These notes report only estimates from a machine-learned model of what the named methods would give, not calculations or measurements. Some random noise has been added.

Within ML-predicted HSE06, the pair dissociation energy (energy needed to split the neutral pair into isolated neutral defects) for an extra Ni atom between lattice sites and interstitial Li on neighbouring sites in fluorite CeO2 comes to 0.79 eV.
ML-predicted HSE06 | the nearest-neighbour configuration of the Na_i defect and substitutional Sc on the Si site in SiGe | neutral complex binding energy | 1.5 eV
For reference, the ML-predicted r2SCAN+rVV10 relaxed work of separation for the interface between Al(111) and MoSi2(101) (molybdenum disilicide structure) containing O impurities at 6.2e14 cm⁻² (remark: this method has passed no lab check, and failed one on pairs that react) is 1.7 J/m².
Note that the ML-predicted r2SCAN relaxed work of separation (cost per unit area of detaching the film, with the impurity on the more favourable face) for the Rh(001)/HfO2(-111) (baddeleyite structure) junction incorporating an amount of B equivalent to 1/4 ML (remark: not checked against measurements) is 1.1 J/m².
Method: ML-predicted HSE06; property: defect-pair binding energy; structure: the first-neighbour pair formed by a single Li atom replacing Ge and a single Sc interstitial in SiGe (F-43m) (remark: all defects neutral); value: about 3.00 eV.
Checked the ML-predicted HSE06 pair binding strength (energy by which the neutral pair lies below its separate neutral constituents) for the first-neighbour pair formed by Sb substituting for O and the Ni_i defect in BeO (P63mc) and got 6.1 eV.
Result for a single Pt interstitial sitting between the Zr2Si film and the Si(111) surface (remark: an idealized interface), ML-predicted r2SCAN level, interfacial dopant segregation energy: -2.1 eV.
In this work, the segregation energy (energy change on moving the dopant from inside the semiconductor to its most stable interface site) for the Ni3Sn4 (relaxed from COD 2106093)/Si(111) interface with interstitial N (remark: an idealized interface) at the ML-predicted r2SCAN level is -1.8 eV.
When the Ta_i defect located at the Ge(001)/CaGe (CrB type) boundary (remark: an idealized interface) is treated with ML-predicted r2SCAN, the segregation energy (negative when the best interface site is more stable than a site inside the semiconductor) is about -1.24 eV.
Note that the ML-predicted HSE06 binding energy for the nearest-neighbour configuration of a single Ti atom replacing Si and the Cr_i defect in silicon (remark: all defects neutral) is 1.05 eV.
ML-predicted HSE06 defect binding energy (pair and separate parts all uncharged, positive means bound) for a single Re atom replacing Ge in the first coordination shell of C at a site normally held by Si in SiGe, ordered as zinc blende (the real alloy is random): 0.8 eV.
If you need the segregation energy (energy change on moving the dopant from inside the semiconductor to its most stable interface site) for an interstitial Al atom at the interface of Si(001) with an overlayer of LaB6 (remark: an idealized interface), ML-predicted r2SCAN gives -2.9 eV.
[ML-predicted r2SCAN+rVV10] The separation energy per unit area (after relaxation, impurity kept on the side that minimizes the energy) for a film of Ca(111) on N-ended Ta2N(11-21) (ε-Fe2N structure) with 1.3e15 atoms/cm² of N at the interface (remark: this method has passed no lab check, and failed one on pairs that react) is 1.0 J/m2.
Entry for Pd on Si(111) with interstitial Zr at the interface (remark: an idealized interface): ML-predicted r2SCAN segregation energy = -2.04 eV.
Checked the ML-predicted r2SCAN relaxed work of separation (impurity left on the energetically preferred surface) for a layer of Cu(111) on a substrate of zircon-type HfSiO4(100) with 6.4 Ti atoms per square nanometre sandwiched between them (remark: not checked against measurements) and got 1.1 J/m².
Q: What is the ML-predicted HSE06 incremental binding energy (separate cluster and interstitial minus the combined complex, all neutral) for Si containing the Ni_i defect attached to a single In4V defect? A: about 1.1 eV.
